Estimated by a model fitted to DFT

AlAs [F-43m], Mo_i(+3), zinc-blende by ML-r2SCAN => migration energy 1.81 eV